Estimated by a model fitted to DFT

According to surrogate r2SCAN+rVV10, NdHg(100) deposited on ScAl3(110) has a work of separation per unit area of 2.36 J m-2.

According to surrogate r2SCAN+rVV10, Pd13Te3(111) deposited on SrAgP(0001) (remark: this method failed a lab check: work of separation) has a work of separation per unit area of 2.48 J m-2.